Estimates from a network trained on simulations for real and hypothetical materials (not simulated directly)

When orthorhombic HgCd₂Li₆Ge₃Se₁₂ in Pmn2₁ (at 300 K) is calculated with ML-r²SCAN, the phonon thermal conductivity of the isotopically pure crystal is 1.3 W/(m·K).
We ran ML-r2SCAN+rVV10 on orthorhombic SnGa₂MgAs₄ in Pnn2 and found that its isotopically pure average lattice thermal conductivity at 300 K (r2SCAN, BTE) is 16 W/(m·K).
When tetragonal Tl₃As₇Os₂Se₈ in P4₂/mmc (at 300 K) is calculated with ML-r2SCAN+rVV10, the phonon thermal conductivity of the isotopically pure crystal is 0.5 W/(m·K).
We ran ML-r2SCAN+rVV10 on triclinic ScAgCa₂Se₄ in P1 (temperature: 300) and found that its isotopically pure average lattice thermal conductivity at 300 K (r2SCAN, BTE) is 1.0 W/(m·K).
We ran ML-r²SCAN on monoclinic CsGe₆As₅ in C2/m (temperature: 300) and found that its isotopically pure average lattice thermal conductivity at 300 K (r2SCAN, BTE) is 2.4 W/(m·K).
We ran ML-r²SCAN on cubic Na₂B₁₂H₁₂ in Fm-3 (at 300 K) and found that its phonon thermal conductivity of the isotopically pure crystal is 1.3 W/(m·K).
We ran ML-r²SCAN on LiSmO2 in P21/c and found that its isotopically pure average lattice thermal conductivity at 300 K (r2SCAN, BTE) is 3.1 W/(m·K).
We ran ML-r²SCAN on tetragonal Mg₄CuO₅ in I4/m and found that its isotopically pure average lattice thermal conductivity at 300 K (r2SCAN, BTE) is 18 W/(m·K).
We ran ML-r²SCAN on tetragonal Be₂Tb₂GeO₇ in P-42₁m (at 300 K) and found that its phonon thermal conductivity of the isotopically pure crystal is 6 W/(m·K).
We ran ML-r²SCAN on hexagonal CaCsH₃ in P6₃/mmc (temperature: 300) and found that its isotopically pure average lattice thermal conductivity at 300 K (r2SCAN, BTE) is 4 W/(m·K).
When orthorhombic HfCa₂O₄ in Pbca (temperature: 300) is calculated with ML-r²SCAN, the isotopically pure average lattice thermal conductivity at 300 K (r2SCAN, BTE) is 5 W/(m·K).
We ran ML-r2SCAN+rVV10 on AgCdGdSe3 in Cm and found that its isotopically pure average lattice thermal conductivity at 300 K (r2SCAN, BTE) is 0.8 W/(m·K).
We ran ML-r2SCAN+rVV10 on rhombohedral Bi₆PbMg₈ in R-3 (temperature: 300) and found that its isotopically pure average lattice thermal conductivity at 300 K (r2SCAN, BTE) is 0.9 W/(m·K).
When monoclinic VSrF₇ in P2₁/m is calculated with ML-r2SCAN+rVV10, the isotopically pure average lattice thermal conductivity at 300 K (r2SCAN, BTE) is 1.2 W/(m·K).
We ran ML-r²SCAN on orthorhombic Lu₂SrO₄ in Pnma (at 300 K) and found that its phonon thermal conductivity of the isotopically pure crystal is 6 W/(m·K).
When cubic K₂O in Fm-3m is calculated with ML-r²SCAN, the isotopically pure average lattice thermal conductivity at 300 K (r2SCAN, BTE) is 4 W/(m·K).
We ran ML-r2SCAN+rVV10 on orthorhombic AgYRaTe₂Se in Cmcm (at 300 K) and found that its phonon thermal conductivity of the isotopically pure crystal is 1.8 W/(m·K).
We ran ML-r2SCAN+rVV10 on TlCuZrTe3 in P21/m and found that its isotopically pure average lattice thermal conductivity at 300 K (r2SCAN, BTE) is 0.7 W/(m·K).
When orthorhombic GaS in Cmmm is calculated with ML-r2SCAN+rVV10, the isotopically pure average lattice thermal conductivity at 300 K (r2SCAN, BTE) is 16 W/(m·K).
When tetragonal ordered Cd₀.₂Zn₀.₈Se in I-4m2 is calculated with ML-r²SCAN, the isotopically pure average lattice thermal conductivity at 300 K (r2SCAN, BTE) is 8 W/(m·K).
We ran ML-r²SCAN on monoclinic Mg₅Si₂N₆ in C2/m and found that its isotopically pure average lattice thermal conductivity at 300 K (r2SCAN, BTE) is 5 W/(m·K).
We ran ML-r2SCAN+rVV10 on tetragonal ZnSiAs₂ in I-42d and found that its isotopically pure average lattice thermal conductivity at 300 K (r2SCAN, BTE) is 24 W/(m·K).
When BaSrMgSbAs in P63mc is calculated with ML-r2SCAN+rVV10, the isotopically pure average lattice thermal conductivity at 300 K (r2SCAN, BTE) is 2.7 W/(m·K).
When tetragonal ULu₂Pr₄S₂O₁₀ in I4/m is calculated with ML-r²SCAN, the isotopically pure average lattice thermal conductivity at 300 K (r2SCAN, BTE) is 4 W/(m·K).